According to ML-r2SCAN, CdGaAsS(11-20) surface (space group R3m) has an IP of 5.61 eV.

At the ML-r2SCAN level, PuGeO4(100) surface (space group I41/amd) shows an IP of 6.59 eV.

According to ML-r2SCAN+rVV10, ordered K0.6Rb0.4CdAgSe2(100) surface (space group C2/c) has an IP of 4.19 eV.

According to ML-r2SCAN+rVV10, the (010) surface of BaCdTiTe4 (space group Ama2) has an IP of 5.33 eV.

At the ML-r2SCAN level, Ag2MgSiS4(001) surface (space group P-42m) shows an IP of 5.09 eV.

At the ML-r2SCAN level, scheelite lithium gadolinium tetrafluoride(112) surface shows an IP of 8.65 eV.

According to ML-r2SCAN, PaSe5(100) surface (space group C2/m) has an IP of 5.34 eV.

According to ML-r2SCAN+rVV10, the (012) surface of Zn16RuSi15N32 (space group P1) has an IP of 4.84 eV.

At the ML-PBEsol level, the (001) surface of AuScS2 (space group P1) shows an IP of 6.02 eV.

According to ML-r2SCAN, Li4HfBe3Si7N14(201) surface (space group C2/m) has an IP of 4.65 eV.

At the ML-r2SCAN+rVV10 level, C7H4N2F2(10-17) surface (space group R-3c) shows an IP of 6.13 eV.

According to ML-r2SCAN+rVV10, LiMgBr3(10-10) surface (space group P63/mmc) has an IP of 7.20 eV.

At the ML-r2SCAN level, the (100) surface of ScSm2RhO6 (space group P21/m) (remark: 4f levels left out) shows an IP of 4.40 eV.

According to ML-r2SCAN+rVV10, Ba2Nb2O7(110) surface (space group Pmn21) has an IP of 5.69 eV.

According to ML-r2SCAN, the (101) surface of Ra2LaAlO5 (space group I4/mcm) has an IP of 4.18 eV.

According to ML-r2SCAN+rVV10, the (130) surface of CaZrSe3 (space group Cmcm) has an IP of 5.09 eV.

According to ML-r2SCAN, the (10-12) surface of Gd7Sc2TaTiO18 (space group P-31m) has an IP of 5.60 eV.

According to ML-r2SCAN, LaMn2InSi2O10(100) surface (space group C2) has an IP of 5.97 eV.

At the ML-r2SCAN level, Lu2YScO6(11-20) surface (space group R-3c) shows an IP of 5.65 eV.

According to ML-r2SCAN+D4, RbPbAsO4(110) surface (space group P21/m) has an IP of 5.79 eV.

At the ML-r2SCAN+rVV10 level, Cs2KMg3P3(100) surface (space group P4/nmm) shows an IP of 2.79 eV.

At the ML-r2SCAN level, ThTl2CuPdO4(100) surface (space group P21) shows an IP of 4.24 eV.

According to ML-r2SCAN, Li2CaSi4N4(0001) surface (space group P-3m1) has an IP of 2.99 eV.

According to ML-r2SCAN, La2NiOsO6(111) surface (space group P21/c) has an IP of 4.27 eV.

According to ML-r2SCAN, the (10-2) surface of Sn2CdMn2Se5 (space group C2) has an IP of 5.14 eV.

At the ML-r2SCAN+U+rVV10 level, LaYPWO8(12-30) surface (space group P-6) shows an IP of 4.80 eV.

According to ML-r2SCAN, the (010) surface of CaAlSbSe (space group Pmn21) has an IP of 3.51 eV.

At the ML-r2SCAN level, barium borophosphate(10-10) surface (space group P3221) shows an IP of 6.88 eV.

At the ML-r2SCAN level, the (010) surface of YCr2AsO8 (space group Cm) shows an IP of 5.77 eV.

According to ML-r2SCAN, Rb2Ge4O7(10-14) surface (space group P-3m1) has an IP of 4.63 eV.

At the ML-r2SCAN level, the (100) surface of Na2W2O7 (space group Fdd2) shows an IP of 6.58 eV.

According to ML-r2SCAN, the (210) surface of YInN2 (space group Pna21) has an IP of 3.92 eV.